CaAlCrSb₁₂Rh₆ in P4/mmm, no. 123; ML-DFT (r2SCAN); single-crystal elastic constant C13: 69 GPa
BiSbRuRh in P2/c, no. 13; ML-r²SCAN+rVV10; single-crystal elastic constant C13: 109 GPa
CH₂BrF in P2₁, no. 4; ML-r²SCAN+rVV10; single-crystal elastic constant C13: 5 GPa
Sn₂Se in P4/nmm, no. 129; ML-r²SCAN+rVV10; single-crystal elastic constant C13: 19 GPa
Ac₂Fe₃La in P-3m1, no. 164; ML-DFT (r2SCAN); single-crystal elastic constant C13: 24 GPa
Ti3S2 in I4/mmm; ML-r²SCAN+rVV10; single-crystal elastic constant C13: 26 GPa
Y₂ScPd₉ in P4/mmm, no. 123; ML-DFT (r2SCAN); single-crystal elastic constant C13: 116 GPa
Sc₂CoCrO₆ in R-3, no. 148; ML-r²SCAN+U; single-crystal elastic constant C13: 135 GPa
CaMg4Si5W5 in Pmmm; ML-DFT (r2SCAN); single-crystal elastic constant C13: 61 GPa
KCaOF₃ in C2, no. 5; ML-r²SCAN+U; single-crystal elastic constant C13: 27 GPa
Pt₂Co₂Ga₃ in P1, no. 1; ML-DFT (r2SCAN); single-crystal elastic constant C13: 118 GPa
BaAgAs in P6₃/mmc, no. 194; ML-r²SCAN+rVV10; single-crystal elastic constant C13: 27 GPa
C₁₉H₂₀INO₃ in P1, no. 1; ML-r²SCAN+rVV10; single-crystal elastic constant C13: 8 GPa
Ca4MgCdO6 in P3m1; ML-DFT (r2SCAN); single-crystal elastic constant C13: 62 GPa
SrZr₂As₃ in Immm, no. 71; ML-DFT (r2SCAN); single-crystal elastic constant C13: 54 GPa
VMnCoPt in Pmmm; ML-DFT (r2SCAN); single-crystal elastic constant C13: 129 GPa
Cu₈Sb₂OsC₃Se₂ in P3m1, no. 156; ML-DFT (r2SCAN); single-crystal elastic constant C13: 59 GPa
vanadium diantimonide in C2/m, no. 12; ML-DFT (r2SCAN); single-crystal elastic constant C13: 47 GPa
Mn3Zr3S8 in C2/m; ML-DFT (r2SCAN); single-crystal elastic constant C13: 51 GPa
Ho₄ZnGe₃ in Pmm2, no. 25; ML-DFT (r2SCAN); single-crystal elastic constant C13: 35 GPa
Ca₅Mo₂ in I4/mmm, no. 139; ML-DFT (r2SCAN); single-crystal elastic constant C13: 15 GPa
NaZn₄P₃ in R-3m, no. 166; ML-DFT (r2SCAN); single-crystal elastic constant C13: 22 GPa
uranium diarsenide in P4/nmm, no. 129; ML-DFT (r2SCAN); single-crystal elastic constant C13: 53 GPa
Bi₂MnLuO₆ in C2/c, no. 15; ML-r²SCAN+U; single-crystal elastic constant C13: 63 GPa
SrBa₃GeSi₃ in Pmm2, no. 25; ML-DFT (r2SCAN); single-crystal elastic constant C13: 21 GPa
La₃Al₁₆Ni₁₂Ge₈ in C2/m, no. 12; ML-DFT (r2SCAN); single-crystal elastic constant C13: 68 GPa
Hf₄InAsP₂ in P-6m2, no. 187; ML-DFT (r2SCAN); single-crystal elastic constant C13: 93 GPa
AuTaO₄ in I-4, no. 82; ML-DFT (r2SCAN); single-crystal elastic constant C13: 37 GPa
Y2RhAs in P21/m; ML-DFT (r2SCAN); single-crystal elastic constant C13: 63 GPa
GaAg₂Sn₄Pd in I-4m2, no. 119; ML-DFT (r2SCAN); single-crystal elastic constant C13: 61 GPa
Zn₄Sc₃Au in Imm2, no. 44; ML-DFT (r2SCAN); single-crystal elastic constant C13: 58 GPa
Mn₂Zn₄GaGe in R-3m, no. 166; ML-DFT (r2SCAN); single-crystal elastic constant C13: 42 GPa